Estimates, from a fitted model

For each compound: ML-estimated lattice constant a [Å]; ML-estimated hardness [gigapascals]; ML-estimated energy of formation [eV/atom]; ML-estimated Debye temperature [kelvins]; ML-estimated thermal conductivity [W/(m K)]
rhombohedral NaTi0.5P0.5O2 (R-3m, #166), 6.289 5.1 -2.67 489 2.3
hexagonal Cs2Cu3C12O18 (P6/mmm, #191), 8.78 3.92 -1.12 295 2.4
tetragonal Ca3Tm2Cl2O5 (I4/mmm, #139), 4.063 3.59 -3.48 370 3.2
Ru4Mo (I4/m), 5.558 5.7 -0.02 477 38
trigonal Li2AgP (P-3m1, #164), 4.637 2.57 -0.55 347 4.2
hexagonal Ba5Na2S3O15 (P63mc, #186), 6.58 3.08 -2.64 344 1.6
hexagonal Pr16V10Ir3 (P-62m, #189), 10.39 2.37 -0.14 163 1.2
hexagonal NiNb4Se8 (P63/mmc, #194), 5.955 4.93 -0.94 258 2.3